monoclinic RbCoF$_3$ (rubidium cobalt trifluoride) (C2/m) by ML-r2SCAN+U and HSE06 => ε$_∞$ 2.26
monolayer h-BN on Ta(100) by ML-r2SCAN+rVV10 with HSE06 band edges (remark: this method failed a lab check) => E$_c$ − E$_F$ at the interface 1.68 eV
triclinic Cr$_2$Zr$_3$GeO$_{11}$ (P$\bar{1}$) by ML-r2SCAN+U => bulk modulus B$_0$ 212 GPa
Mn2Nb2O7 (C2/m) by ML-r2SCAN+U (remark: without LO-TO splitting) => highest-frequency Γ mode without LO–TO splitting 909 cm⁻¹